Estimates for ideal, clean interfaces

cubic TbMg(100)/cubic ScPdSb(110) junction / ML-estimated r²SCAN+rVV10 (remark: this method failed a lab check: work of separation) / work of separation W_sep: 2.4 J/m²
P63/mmc Mg(0001) on I41/a CaWO4(001) / ML-estimated r²SCAN+rVV10 (remark: this method failed a lab check: work of separation) / work of separation W_sep: 0.5 J/m²
tetragonal MoSi2(110)/TaN(10-11) (P-6m2) junction / ML-estimated r²SCAN+rVV10 / work of separation W_sep: 4.3 J/m²
cubic Rb2S(111)/tetragonal Sr2TiO4(001) junction / ML-estimated r²SCAN+rVV10 / work of separation W_sep: 0.3 J/m²
P21/m Ta2Se3(10-1) on Pnna GeAsSe(001) / ML-estimated r²SCAN+rVV10 (remark: this method failed a lab check: work of separation) / work of separation W_sep: 0.3 J/m²
orthorhombic Fe3Al2Si4(010)/orthorhombic Al2TiO5(010) junction / ML-estimated r²SCAN+rVV10 (remark: this method failed a lab check: work of separation) / work of separation W_sep: 1.9 J/m²
Fm-3m NaCl(110) on Cmc21 Ge2ON2(110) / ML-estimated r²SCAN+rVV10 / work of separation W_sep: 0.7 J/m²
I-42d CuGaSe2(110) on Fm-3m PbSe(110) / ML-estimated r²SCAN+rVV10 / work of separation W_sep: 0.4 J/m²
Pnma IrSi(010) on Im-3m Mo(110) / ML-estimated r²SCAN+rVV10 / work of separation W_sep: 4.5 J/m²
interface between Ag(001) and B-ended ReB2(0001) / ML-estimated r²SCAN+rVV10 (remark: this method has passed no lab check, and failed one on pairs that react) / work of separation W_sep: 1.8 J/m²
Imm2 Cu2GeTe3(010) on P63/mmc Hf3Al3C5(0001) / ML-estimated r²SCAN+rVV10 / work of separation W_sep: 1.6 J/m²
orthorhombic ScSi(010)/cubic BaTe(100) junction / ML-estimated r²SCAN+rVV10 (remark: this method failed a lab check: work of separation) / work of separation W_sep: 0.6 J/m²
hexagonal Tm(0001)/cubic NdPt2(111) junction / ML-estimated r²SCAN+rVV10 / work of separation W_sep: 3.5 J/m²
cubic Mo(111)/rhombohedral LaCuO3(01-12) junction / ML-estimated r²SCAN+rVV10 / work of separation W_sep: 5.9 J/m²
rhombohedral Al2O3(01-12)/rhombohedral Ga2O3(01-12) junction / ML-estimated r²SCAN+rVV10 / work of separation W_sep: 3.8 J/m²
tetragonal InBi(001)/tetragonal Cu2ZnSnSe4(100) junction / ML-estimated r²SCAN+rVV10 (remark: this method failed a lab check: work of separation) / work of separation W_sep: 0.8 J/m²